Output of a DFT surrogate for real and hypothetical materials (not calculations).

At the ML-DFT-r2SCAN level, orthorhombic Mg5In5Sn2Pd18W3 (Amm2) shows an ε_2^inter(0.5 eV) of 86.